Estimated by a model fitted to DFT

estimated HSE06 predicts that the Re_Hf-V_O pair in polar orthorhombic HfO2 in Pca21 has a binding energy (positive if they attract) (Fermi level at the conduction band's bottom) of 0.31 eV.
surrogate HSE06 gives Al substituting for Zn paired with the Cl_i defect at nearest-neighbour distance in zinc-blende ZnTe a binding energy (positive if they attract) (Al_Zn(+1) + Cl_i(-1) → Al_Zn–Cl_i(0)) of 0.58 eV.
estimated HSE06 predicts that a complex of substitutional O on the C sublattice and Ti replacing a C atom in C in Fd-3m (remark: shallow levels aren't counted) has a transition level above valence band (+2/+1) of 0.2 eV.
estimated HSE06 predicts that the nearest-neighbour configuration of one Ni atom in place of a host Zr atom and substitutional La on the Zr site in zircon, ZrSiO4 has a complex binding energy for total charge -1 of 0.42 eV.
ML-predicted HSE06 predicts that Fe at a site normally held by Si directly beside Be on the Si sublattice in β-Si3N4 has a binding energy (positive if they attract) (Be_Si(-2) + Fe_Si(-2) → Be_Si–Fe_Si(-4)) of -1.91 eV.
ML-HSE06 gives a nearest-neighbor pair of a Te_N substitution and Cd in place of one Ga atom in wurtzite GaN in P63mc a binding energy (positive if they attract) (Cd_Ga(+1) + Te_N(+2) → Cd_Ga–Te_N(+3)) of 1.34 eV.
ML-estimated HSE06 gives the Ag_Sc-C_O complex in bixbyite Sc2O3 (remark: shallow levels aren't counted) a E(+4/+2) − E_VBM of 2.32 eV.
ML-estimated r2SCAN predicts that the +3 state of As in interstitial configuration in WSe2 in P63/mmc (bulk 2H) has an energy barrier for diffusion (excluding formation) of 1.43 eV.
ML-HSE06 gives P on Ge's site next to S on Ge's site in Ge-I (remark: shallow levels aren't counted) a transition level for +1/-1 relative to the VBM of 0.74 eV.
ML-predicted HSE06 gives silver substituting for carbon paired with germanium at a silicon site in 4H-SiC in P63mc an energy lowering upon pairing, Ag_C(-2) + Ge_Si(0) → Ag_C–Ge_Si(-2) of 0.11 eV.
ML-estimated HSE06 predicts that W substituting for Al in the first coordination shell of substitutional Ge on the Al site in wurtzite AlN in P63mc (remark: shallow levels aren't counted) has a (-1/-2) level measured from the valence band maximum of 5.25 eV.
ML-estimated HSE06 gives a complex of a vacancy on the gallium site and a Cr_i interstitial in zinc-blende GaSb in F-43m a charge-conserving binding energy for v_Ga(-2) + Cr_i(+1) → v_Ga–Cr_i(-1) of 1.61 eV.
surrogate HSE06 gives S on the O sublattice adjacent to one F atom in an interstitial position in α-quartz SiO2 (remark: shallow levels aren't counted) a +3/+2 transition level relative to the CBM (downward) of 7.66 eV.
ML-estimated HSE06 gives Ga on P's site next to P on In's site in zinc-blende InP in F-43m (remark: shallow levels aren't counted) a E(+1/0) − E_VBM of 0.53 eV.
estimated HSE06 gives the 1NN complex of an extra Ni atom between lattice sites with N at a site normally held by O in c-In2O3 a binding energy at E_F = the host's own trapped hole's level of -2.54 eV.
estimated HSE06 gives Sc at a Hf site paired with W substituting for Hf in HfZrO4 in Pc (an ordered alloy) a binding energy (positive if they attract) (Sc_Hf(-1) + W_Hf(-3) → Sc_Hf–W_Hf(-4)) of -0.29 eV.
ML-HSE06 predicts that interstitial Mn immediately neighbouring a single Ni interstitial in β-Ga2O3 (remark: shallow levels aren't counted) has a location of ε(+5/+4) above the valence band edge of 0.89 eV.
surrogate HSE06 gives a C_Ce substitution next to molybdenum in place of one cerium atom in ceria (CeO2) in Fm-3m a pair binding energy (C_Ce(0) + Mo_Ce(+2) → C_Ce–Mo_Ce(+2)) of 0.94 eV.
ML-predicted r2SCAN gives Mn(i), q = -1 in Si in Fd-3m (diamond-cubic) a rate-limiting migration barrier of 0.77 eV.
surrogate HSE06 gives the Cl_i-Li_i pair in θ-Al2O3 in C2/m (remark: shallow levels aren't counted) a transition level below conduction band (+2/+1) of 4.72 eV.
surrogate HSE06 predicts that Y on the Zr sublattice paired with W at a site normally held by Zr at nearest-neighbour distance in monoclinic ZrO2 has a E_B (neutral) of 3.36 eV.
ML-predicted HSE06 gives the La_Ga-F_i pair in zinc-blende GaAs a binding energy (positive if they attract) (Fermi level at the conduction band's bottom) of 0.45 eV.
estimated HSE06 gives substitutional Na on the Ca site with substitutional Li on the Ca site as its nearest neighbour in fluorite CaF2 a binding energy of the complex formed via Li_Ca(0) + Na_Ca(-1) → Li_Ca–Na_Ca(-1) of 0.39 eV.
ML-HSE06 gives a nearest-neighbor pair of S substituting for O and Mg replacing a Ga atom in InGaZnO4 in P2/m (an ordered alloy) (remark: shallow levels aren't counted) a thermodynamic charge transition level (+3/+1) from the valence band of 1.11 eV.